According to ML-r2SCAN+rVV10, P63/mmc V2AlC(10-10) on Fm-3m ZrN(100) (remark: this method failed a lab check) has a work of separation W_sep of 1.72 J/m². At the ML-r2SCAN+rVV10 with HSE06 band edges level, Ba3P2O8(0001) covered by TiO2(110) [P4_2/mnm] shows an Ev(film) - Ev(substrate) of -2.02 eV.